Estimates, from a fitted model

For each compound: ML-estimated thermal conductivity [W/(m K)]; ML-estimated Debye temperature θ_D [K]
Mg2.96Zn0.04P2: 4.9 440
MnPO3: 3.7 469
Mg8Sn2.55Tl0.45Ge: 2.6 350
CaW4Nb8: 26 306
Sr0.31Cd0.69F2: 2.0 314
NaCd6Sn2P7: 1.6 240
Cd0.63Mn0.37Te: 1.5 157
BeSiP2: 65 657
HoFeAs: 2.8 296
OsRh8S8: 5.4 341
BaBeCu6S3O17: 1.9 388
BiN: 9 239
HfAl2P2: 18 412
TbAgSb: 2.6 232
monoclinic SrH4SO6 (No. 15): 1.1 343
Rb2Cu2S3O12: 2.1 305
NbCu3Se0.5S3.5: 2.8 288
TiPRh: 9 493
HMo2P3O12: 4.8 450
CrPtP: 4.6 297
Cu3SeS4: 9 297
Na4KPbBrCl6: 0.52 199
CuClSe: 1.2 194
KNd3SnS7: 0.9 258
rhombohedral ErBS3 (No. 167): 2.5 301
Na3Ni2Ag27Se17: 0.24 154
Eu3Cd7SiAs2P6: 1.8 246
GePtS4: 16 260
Sr4Mg5Si3As4P6: 2.3 343
Zr0.78Ru0.22CoSb: 4.4 351
Ag0.15Cu0.85BiS2: 0.44 218
Ni3Te4: 19 236